Surrogate-model predictions

hexagonal lanthanum sesquioxide, diffusion of interstitial Cu, q = 0 / estimated HSE06 / migration barrier 0.47 eV
4H-carborundum, Cr at an interstitial site adjacent to N at an interstitial site (Cr_i–N_i) / ML-HSE06 (remark: shallow levels aren't counted) / transition level above valence band (+2/+1) 0.52 eV
rock-salt magnesium monoxide, vacancy-mediated Sr diffusion on the Mg sublattice, q = -2 / ML-HSE06 / migration barrier 2.53 eV
2H-tungsten(IV) sulfide, Se dopant on a S site adjacent to a Si dopant on a W site (SeS–SiW) / estimated HSE06 (remark: shallow levels aren't counted) / transition level above valence band (-1/-2) 0.75 eV